Estimates, from a fitted model

Columns: ML-estimated direct gap [eV]; ML-estimated band-gap energy [electron-volts]; ML-estimated Debye temperature [K]; ML-estimated fusion temperature [K]
Cd0.68Zn0.32O, 2.21 2.7 333 1600
AlSb1.98Te2Au0.02BrCl4, 2.01 1.7 148 580
Cd0.5Cu0.5O, 2.09 1.6 343 1400
Al0.04Ga1.96O3, 5.19 5.0 562 1900
In2Se2S, 2.17 1.9 184 1100
Si0.93In0.07S, 1.85 1.7 318 1100
SrScAgS3, 2.58 2.3 294 1500
CuCrW2O8, 1.36 1.5 432 1500
Ag2LiH9C2S3N2, 3.89 3.5 233 520
KAgOsS3, 0.99 0.9 176 980
Na0.05Rb0.95NdS2, 3.77 3.6 258 1800
HgPt2O4, 0.77 1.0 240 1300
Li2VInTe4 (I-4), 1.18 1.1 156 950
Cd0.5Ni1.5GeO4 (Pnma), 3.65 3.3 477 1700
Na2PdSb2, 0.88 0.67 192 870
Mg2Bi3S3Br7, 2.40 1.9 161 760
Sr3N2, 1.47 1.0 292 1500
SrZn5Sb2P2, 0.60 0.31 254 1200
TiSnRh, 0.81 0.36 304 1600
Ge0.5Sn0.5S, 1.46 1.4 240 920
BeZn2P2, 2.04 1.6 432 1500
Bi5I3S3Br6, 1.92 1.7 128 680
Ag3Sb8Se2I23, 1.50 1.6 117 570
K2PdN2, 1.87 1.1 266 900